Bear in mind that the Pd-Bi compound Pd₃Bi₂ has an ML-estimated shear wave velocity of 1.11 km/sec.